Machine-learning estimates, not calculations

rhombohedral Ni3S2(10-11) on cubic BeS(110) was studied in ML-r2SCAN+rVV10 (remark: this method failed a lab check: work of separation), where its work of interfacial separation equals 0.4 J/m².
Within ML-r2SCAN+rVV10, a Fe(110)/YOF(0001) stack (remark: this method failed a lab check: a work of adhesion's change between two substrates) is found to have a work of separation (WoS) of 0.6 J/m².
orthorhombic SrNbO3(101) on tetragonal ZrAl3(001) was studied in ML-r2SCAN+rVV10, where its work of interfacial separation equals 2.5 J/m².
Within ML-r2SCAN+rVV10, D8m V5Si3(100) on fcc Co(100) is found to have a work of interfacial separation of 4.6 J/m².
Within ML-r2SCAN+rVV10, marcasite-type CuSe2(101) on brownmillerite Ba2In2O5(100) (remark: this method failed a lab check: work of separation) is found to have a work of interfacial separation of 1.3 J/m².
tetragonal CoPt(100) on trigonal Ag2F(01-11) was studied in ML-r2SCAN+rVV10, where its work of interfacial separation equals 2.1 J/m².
Within ML-r2SCAN+rVV10, orthorhombic V2C(110) on tetragonal PdHg(101) is found to have a work of interfacial separation of 3.3 J/m².
Fd-3m LaPt2(110) on P63mc MoN(10-11) was studied in ML-r2SCAN+rVV10, where its work of interfacial separation equals 3 J/m².